Surrogate-model predictions

Task: estimate the ML-predicted HSE06 result for the Cu-Ti pair (Cu_i–Ti_Hf) in m-hafnium dioxide.
Answer: binding energy (positive if bound) for Fermi level in the middle of the gap 0.41 eV

Q: What does ML-estimated HSE06 give for the Sb-B pair (SbC–BC) in 4H-carborundum?
A: The binding energy (positive if bound) for Fermi level in the middle of the gap is 0.63 eV.